Neural-network predictions for real and hypothetical materials.

4H-SiC channel with an a-Hf0.7Nb0.3O1.31N0.56 dielectric by ML-r2SCAN with hybrid band edges (remark: a learned potential made the glass; this method failed a lab check) => electron tunneling barrier -0.48 eV
CaLu4O7 (P-1), neutral vacant lutetium site (Va(Lu)), in the lutetium-rich limit by ML-DFT (r2SCAN) => ΔEf 12.79 eV